Surrogate-model predictions

estimated r²SCAN+rVV10 predicts that Pt3Sn(111) on V2O5(001) (shcherbinaite structure) (remark: this method failed a lab check: a work of adhesion's change between two substrates) has a work of separation of 0.84 J/m².
estimated r²SCAN+rVV10 gives I4/mcm Mo2B(001) on P63/mmc Ta2GaC(0001) a work of separation of 5.45 J/m².
estimated r²SCAN+rVV10 gives a film of Cr(110) on Ti-terminated orthorhombic perovskite-structured CaTiO₃(010) (remark: this method failed a lab check: a work of adhesion's change between two substrates) a work of separation of 2.21 J/m².
estimated r²SCAN+rVV10 gives Pd(001) on Nb2O5(100) (B-type pentoxide structure) (remark: this method failed a lab check: a work of adhesion's change between two substrates) a work of separation of 1.19 J/m².
estimated r²SCAN+rVV10 predicts that P6/mmm AlB2(0001) on Pnma CaH2(011) (remark: this method failed a lab check: work of separation) has a work of separation of 1.06 J/m².
estimated r²SCAN+rVV10 gives cubic TaC(100) deposited on fluorite-type PtIn₂(110) a work of separation of 1.52 J/m².
estimated r²SCAN+rVV10 predicts that P-3m1 Ti2O(01-11) on P-3m1 CaMg2Bi2(10-11) (remark: this method failed a lab check: work of separation) has a work of separation of 1.2 J/m².
estimated r²SCAN+rVV10 gives orthorhombic perovskite SrRuO₃(010) deposited on cubic HoTl(110) a work of separation of 4.42 J/m².
estimated r²SCAN+rVV10 gives Fm-3m LaTe(100) on Pm-3m TmAu(100) a work of separation of 1.58 J/m².
estimated r²SCAN+rVV10 predicts that orthorhombic AlInN₂(100) [wurtzite (11-20)] deposited on cubic AgCl(110) has a work of separation of 1.36 J/m².
estimated r²SCAN+rVV10 predicts that Cmcm TiSi2(021) on I4/mmm Pt2Si(101) has a work of separation of 2.68 J/m².
estimated r²SCAN+rVV10 predicts that C2/m Ni3Sn4(001) on Pnma Ni2Ge(001) has a work of separation of 2.87 J/m².